# Values estimated by a neural network for possibly hypothetical materials (not first-principles results)

Crystal; Space group; Case; Theory; Remark; Result
Ag2GaLa2O7Y; Ima2; -; ML-r2SCAN meta-GGA; -; hole effective mass 1.49 m_0
Er3S2Tl(110) slab; Immm; -; ML-r2SCAN+rVV10; -; E_surf 1.08 J m-2
amorphous SiO2–WO3–B2O3–HfO2 (37.9 mol% SiO2, 35.6 mol% WO3, 14.9 mol% B2O3, 11.5 mol% HfO2); -; -; ML-r2SCAN meta-GGA; a learned potential made the glass; ε_s 6.15
junction between Ca0.5Sr0.5TiO3 and SrSnO3 grown on SrSnO3(001); -; -; an ML model of a dielectric-dependent hybrid + SOC; this method failed a lab check; conduction band offset ΔE_c (positive if lower in Sr0.5Ca0.5TiO3) -0.07 eV
grossular (Al2Ca3O12Si3); -; Al and Si on each other's sites, charge: 0; ML-r2SCAN meta-GGA; -; formation energy of a close antisite pair 1.44 eV
Ni3TeSe; P21/m; -; ML-GGA-PBEsol; -; electrical resistivity at 300 K 40.2 μΩ·cm
monolayer PtTe2/RuAl(110) interface; -; -; ML-r2SCAN+rVV10 with HSE06 band edges; this method failed a lab check; Schottky barrier height for electrons 0.96 eV
Ca4PtZn(10-1) slab; C2/c; -; ML-r2SCAN meta-GGA; -; work function Φ 2.78 eV
junction between Ge0.375Si0.625 and Ge0.6875Si0.3125 grown on Ge(110); -; -; ML-HSE06 + SOC; this method failed a lab check; valence band offset ΔE_v (positive if lower in Si0.3125Ge0.6875) -0.17 eV
LuN0.39O0.91/4H-SiC interface; -; -; ML-r2SCAN with hybrid band edges; "a learned potential made the glass; this method failed a lab check"; conduction band offset (barrier for electrons) -0.37 eV
bismuth diselenide; Pc; substitutional Br on the Se site, in the growth that favours it most; ML-r2SCAN+rVV10 with HSE06 band edges; further charges may be stable; E_form (E_F at midgap) 0.52 eV
Cu5La4Y; P4/mmm; -; ML-r2SCAN meta-GGA; -; formation energy per atom -0.13 eV/atom
Ca(111)/MoB(112); -; -; ML-r2SCAN+rVV10; this method failed a lab check; work of separation 2.41 J m-2
AlW/ZrO2 interface, with 7 O/nm² at the interface; -; -; ML-r2SCAN meta-GGA; "a learned potential made the glass; this method failed a lab check"; effective work function of the metal on the dielectric 3.79 eV
junction between SrTi0.25Zr0.75O3 and Pb0.5Ba0.5HfO3 grown on LaGaO3(001); -; -; an ML model of a dielectric-dependent hybrid + SOC; this method failed a lab check; conduction band offset ΔE_c (positive if lower in SrZr0.75Ti0.25O3) -0.10 eV
Pd5AlSn; P4/mmm; -; ML-r2SCAN meta-GGA; -; plasma frequency ω_p 5.23 eV